Q: What does ML-r²SCAN give for tetragonal Cu2Ga22Ni3V8Zr3 (space group P4mm)?
A: The free-carrier plasma frequency is 2.1 eV.

Task: estimate the ML-r²SCAN result for orthorhombic Al3Ca2Pd2Si3Zn4 (space group Pmm2).
Answer: free-carrier plasma frequency 4.3 eV